Within ML-r²SCAN+D3, non-crystalline Y9As27Se64 (at.%) (remark: a learned potential made the glass) is found to have a per-atom formation energy of -0.2 eV per atom. Within ML-r2SCAN, MgZn2O3 in P2/m, monoclinic is found to have a mh* of 1.7 m₀. Within ML-r2SCAN, RuRhIn2 in P-1, triclinic is found to have a formation energy per atom of -0.2 eV per atom. non-crystalline W0.69Ta0.31O1.14N1.14 was studied in ML-r²SCAN with HSE06's shift (remark: a learned potential made the glass; this method failed a lab check), where its predicted Tauc gap equals 2.9 eV.